# Values estimated by a neural network for known or invented materials

ML-r2SCAN+D4 run on Nb3MnTe6 (niobium manganese telluride) [Pnma] finished: predicted Eg = 0.0 eV